Rough figures, taken from calculations and perturbed at random

approximate HSE06 predicts that the In_Hf-Cu_i complex in monoclinic HfO2 (P21/c) (remark: the host may rearrange around In_Hf–Cu_i(-2)) has a depth of the 0/-2 level below the CBM of 0.2 eV.
approximate HSE06 predicts that an O atom occupying a N site paired with Si at a N site in β-Si3N4 (remark: some electrons of O_N–Si_N(-4) may be the host's own; O_N–Si_N(-4) may not be converged; the host may rearrange around O_N(-3); some electrons of O_N(-3) may be the host's own) has an energy gain upon O_N(-3) + Si_N(-1) → O_N–Si_N(-4) of -0.21 eV.
approximate HSE06 predicts that S on O's site next to interstitial Li in low quartz (SiO2) (remark: the host may rearrange around S_O–Li_i(0)) has a charge-neutral pair binding energy of 0.1 eV.
approximate HSE06 gives a complex of an As atom occupying a Ga site and a S_As substitution in cubic GaAs (remark: at or just beyond a band edge in HSE06) an energy of the +1/-1 transition below the conduction band bottom of 0.11 eV.
approximate HSE06 predicts that the 1NN complex of one Li atom in place of a host Ga atom with a single Ge atom replacing Ga in wurtzite GaN has a binding energy (attraction positive) for Ge_Ga(+1) + Li_Ga(0) → Ge_Ga–Li_Ga(+1) of 0.15 eV.
approximate HSE06 gives fluorine in place of one oxygen atom next to hafnium on the aluminum site in rhombohedral perovskite LaAlO3 a binding energy of the complex formed via F_O(+1) + Hf_Al(+1) → F_O–Hf_Al(+2) of -0.53 eV.
approximate r2SCAN predicts that Ar atom at an interstitial site with charge 0 in zinc-blende AlAs has a kinetic barrier to long-range diffusion (in all three dimensions) of 1.04 eV.
approximate HSE06 gives a complex of Be on the Ga site and Cl at an O site in β-Ga2O3 a +2/+1 level, VBM-referenced of 0.41 eV.
approximate HSE06 predicts that C on Al's site next to Ca on Al's site in alpha-Al2O3 has a +1/0 transition level relative to the CBM (downward) of 7.17 eV.
approximate HSE06 gives the Cu_Zn-In_Zn complex in wurtzite ZnO (P63mc) a binding energy evaluated at mid-gap of 0.05 eV.
approximate HSE06 gives the O_N-H_i pair in wurtzite AlN (P63mc) a binding energy (positive if they attract) (O_N(+1) + H_i(-1) → O_N–H_i(0)) of 0.99 eV.
approximate HSE06 predicts that a complex of Mg at a Hf site and Ti replacing a Hf atom in HfZrO4 (Pc) (an ordered alloy) (remark: the host may rearrange around Mg_Hf–Ti_Hf(+1)) has a E(+1/0) − E_VBM of 0.5 eV.